Values estimated by a neural network for possibly hypothetical materials

## W5N6 (P63/mcm), (11-22) surface
ML-r²SCAN results
work function: 4.3 eV

## BaTi4(AsO4)6 (R-3), at 300 K
ML-r²SCAN results
isotopically pure lattice thermal conductivity: 1.5 W/(m K)

## C<sub>12</sub>H<sub>10</sub>MnN<sub>2</sub>O<sub>6</sub> (C2/c)
ML-r²SCAN+rVV10 results
electron effective mass: 6 m_e

## YTa<sub>8</sub>MoRu<sub>2</sub> (Cccm), (331) surface
ML-r²SCAN results
work function: 3.9 eV

## amorphous Y35Sr33Al22Mg10 oxide
ML-r²SCAN+rVV10 results
remark: a learned potential made the glass
Young's modulus: 85 GPa

## YCu2ScTe2Se2 (P3m1), interstitial Cl
an ML model of the study of a defect (r²SCAN, against HSE06's band edges) results
remark: further charges may be stable
defect's formation energy in mid-gap, under the growth that favours it: 2.1 eV

## Ca3Th3Tl6Te4Se8 (P21/c)
ML-r²SCAN+rVV10 results
hole mass: 0.5 m_e

## Na<sub>8</sub>Be<sub>4</sub>Ge<sub>4</sub>SbTe<sub>15</sub> (Cm)
ML-HSEsol results
formation energy: -0.6 eV/atom

## MoW gate on a-ZrO<sub>2</sub>
ML-r²SCAN results
remark: a learned potential made the glass
unrelaxed work of separation: 3.0 J/m²

## non-crystalline magnesium-nickel-molybdenum (45 at.% Mg, 34 at.% Ni and 21 at.% Mo)
ML-r²SCAN results
remark: a learned potential made the glass; the modulus is about 15% above a fully relaxed glass's
Young's modulus: 81 GPa

## AlSi<sub>3</sub>N<sub>5</sub> (P2<sub>1</sub>/c)
ML-r²SCAN results
predicted band gap: 4.2 eV

## amorphous Lu66Si26Zr8 oxynitride with 62% N
ML-r²SCAN+rVV10 results
remark: a learned potential made the glass
density: 7.9 g/cm³

## MgCoOSe (P63mc)
ML-r²SCAN results
electron effective mass: 7 m_e

## sodium tantalate (C2/m), (001) surface, from the bulk band edges
ML-r²SCAN results
ionization potential: 6.1 eV

## Ho<sub>3</sub>Rh<sub>2</sub>In<sub>4</sub> (P-6)
ML-r²SCAN+rVV10 results
formation energy: -0.8 eV/atom

## GdTa<sub>4</sub>N<sub>4</sub> (I4/m)
ML-GGA-PBEsol results
formation energy: -1.3 eV/atom

## Al<sub>23.6</sub>Ba<sub>18.1</sub>Zr<sub>3.6</sub>O<sub>42.7</sub>N<sub>12</sub> glass
ML-r²SCAN results
remark: a learned potential made the glass
static dielectric constant: 13

## SrBeTe2 (I-42d), (110) surface
an ML model of the study of adsorption in HSE06 (starting from r²SCAN's structures) results
adsorption energy of S by HSE06: -0.2 eV

## RbBr(100) deposited on SbI<sub>3</sub>(0001)
ML-r²SCAN+rVV10 with HSE06 band edges results
valence offset (film less substrate): -0.4 eV

## C13H12ClN3O3 (Cc)
ML-r²SCAN+rVV10 results
predicted band gap: 2.5 eV

## Mn<sub>2</sub>ScInO<sub>6</sub> (R3)
ML-r²SCAN+rVV10 results
shear modulus: 74 GPa

## Rb<sub>2</sub>BiNpO<sub>6</sub> (Fm-3m)
ML-r²SCANh results
static dielectric constant: 27

## RuAl(110) on a BiF<sub>3</sub>(101) substrate
ML-r²SCAN+rVV10 with HSE06 band edges results
remark: this method failed a lab check
electron barrier: 1.7 eV

## aluminum (P6<sub>3</sub>/mmc), Cu in dilute solid solution
ML-r²SCAN results
heat of solution from its element: 0.0 eV

## SrO(100) deposited on AlInAs<sub>2</sub>(112) [zincblende (110)]
ML-r²SCAN+rVV10 with HSE06 band edges results
valence offset (film less substrate): -1.7 eV

## amorphous Ti53Zr47 oxide
ML-r²SCAN with HSE06's shift results
remark: a learned potential made the glass; this method failed a lab check
predicted Tauc gap: 4.2 eV

## Y<sub>2</sub>GeWO<sub>8</sub> (I-4)
ML-r²SCAN results
formation energy: -3.0 eV/atom

## Hf<sub>2</sub>TiO<sub>6</sub> (I4<sub>1</sub>/amd)
ML-r²SCAN0 results
remark: without LO-TO splitting
highest zone-center phonon: 870 cm-1

## copper cadmium germanium sulfide (Pmn2<sub>1</sub>), Sb<sub>Ge</sub>
ML-r²SCAN with HSE06 band edges results
remark: further charges may be stable
transition level above valence band (+1/0): 0.9 eV

## Hf<sub>4</sub>Si<sub>2</sub>TeS<sub>2</sub>O<sub>21</sub> (I2<sub>1</sub>2<sub>1</sub>2<sub>1</sub>)
ML-r²SCAN+rVV10 results
predicted band gap: 3.6 eV

## Sc<sub>3</sub>CdAlS<sub>7</sub> (P6<sub>3</sub>)
ML-r²SCAN results
shear modulus: 34 GPa

## YRh5 on Ge(001)
ML-r²SCAN results
interface energy: -1.4 J/m²